Values estimated by a neural network for materials that may not exist.

ML-DFT-r2SCAN predicts that ZrNd2Te6O20 (Cc) has a static dielectric constant κ of 18.
ML-r2SCAN+rVV10 predicts that the (001) surface of calcium orthogermanate (Ca2GeO4) (I4/mmm) has an IP of 4.6 eV.
ML-r2SCAN with HSE06 band edges predicts that ErAs/SiGe (001) (remark: this method failed a lab check; 4f levels left out) has a Schottky barrier to the conduction band of 0.5 eV.
ML-r2SCAN on a learned potential's paths predicts that Nb vacancy hopping in Nb7Ti (Im-3m) (path: the easiest) has a diffusion barrier of 0.5 eV.
ML-r2SCAN+rVV10 predicts that amorphous Zn44Sn27Si18W11 oxide (remark: a learned potential made the glass) has an energy of formation from the elements of -2.0 eV atom⁻¹.
ML-r2SCAN+rVV10 with HSE06 band edges gives I-43d Cu15Si4(100) on F-43m ScAuSn(110) (remark: this method failed a lab check) a Schottky barrier to the conduction band of 0.2 eV.
ML-r2SCAN+rVV10 predicts that Al4NSb5 (I4/mmm) has a plasma frequency of 4.6 eV.
ML-r2SCAN+U and HSE06 gives NiCu2TeO6 (P-1) a static dielectric constant κ of 10.
ML-DFT-r2SCAN predicts that the (0001) surface of CsTh2As3 (P63/mmc) has an IP of 1.5 eV.
ML-r2SCAN+rVV10 predicts that Mo2ScTe4Se2 (R3m) has a formation enthalpy of -0.7 eV atom⁻¹.
ML-DFT-r2SCAN predicts that AuPdLaCa (Amm2) has an estimated energy band gap of 0.0 eV.
ML-DFT-r2SCAN gives YBa2 (Cmcm) a bulk modulus K of 12 GPa.
ML-DFT-r2SCAN predicts that Zr2BePb2O7 (C2/c) has a bulk modulus K of 117 GPa.
ML-r2SCAN+rVV10 with HSE06 band edges gives R-3 CaSnF6(01-12) on Pnma CaMnO3(010) a valence-band offset (CaSnF6 minus CaMnO3) of -3.0 eV.
ML-r2SCAN+rVV10 gives UOI (C2/m) a conduction-band effective mass of 2.3 mₑ.
ML-HSE06 + SOC predicts that the Zn0.9375Cd0.0625S0.375Te0.625/Hg0.625Zn0.375S0.1875Se0.625Te0.1875 interface, strained to InP (001) (remark: this method failed a lab check) has a conduction-band offset (Hg0.625Zn0.375S0.1875Se0.625Te0.1875 minus Zn0.9375Cd0.0625S0.375Te0.625) of -1.4 eV.
ML-r2SCAN+rVV10 predicts that amorphous Ge56W25Si11Nb8 oxide (remark: a learned potential made the glass) has a density of 4.0 g/cm³.
ML-DFT-HSE06 gives a C dopant on a N site (C_N) in Sr2BN2F (Pnma) (remark: further charges may be stable) a (1+/0) charge transition level above the VBM of 0.5 eV.
ML-DFT-r2SCAN predicts that strontium aluminate (SrAl2O4) (P6_3) (remark: without LO-TO splitting) has a highest phonon wavenumber at q = 0 (without LO–TO splitting) of 936 cm⁻¹.
ML-r2SCANh gives FeTi4Ge2TaO16 (C2/m) a static dielectric constant κ of 58.
ML-DFT-r2SCAN predicts that the interchange of one Pt atom and one Zn atom in PtZnNd2O6 (P2_1/c) (charge: 0) has a ΔE for site exchange of a nearby atom pair of 1.5 eV.
ML-r2SCAN+rVV10 gives amorphous Si0.92Al0.08O0.341N1.079 (remark: a learned potential made the glass) an energy of formation from the elements of -1.5 eV atom⁻¹.
ML-r2SCAN+rVV10 predicts that Ga2Sc14Po21S3(001) (C2) (from the bulk band edges) has an IP of 5.1 eV.
ML-r2SCAN+rVV10 with HSE06 band edges gives S vacancy in SrYAgGe2Pd2S9 (Pnma) (remark: further charges may be stable) a (1+/0) charge transition level above the VBM of 0.5 eV.
ML-r2SCAN+rVV10 predicts that Ir3Lu2La4Ra3 (R3c) has an estimated energy band gap of 0.0 eV.
ML-r2SCAN+rVV10 predicts that a stack of two La3Se4 monolayers (remark: this method failed a lab check) has a separation energy per unit area of 0.30 J/m^2.
ML-r2SCAN+rVV10 predicts that SnHgAs2 (P-3m1) has a shear modulus G of 20 GPa.
ML-DFT-HSE06 gives KH2 (R3m) an estimated energy band gap of 4.3 eV.
ML-r2SCAN+rVV10 gives BaAl2PbN4 (I-42d) an effective hole mass of 1.5 mₑ.
ML-r2SCAN+rVV10 predicts that a MgTe2O5 (010)/TiB2 (10-12) stack (remark: this method failed a lab check) has a work of separation per unit area of 3.5 J/m^2.
ML-DFT-r2SCAN gives Cu2GaLaO4 (P-3m1) an electronic dielectric constant of 5.1.
ML-DFT (LDA) predicts that ZrV7Pt4 (P4/nmm) has a formation enthalpy of -0.5 eV atom⁻¹.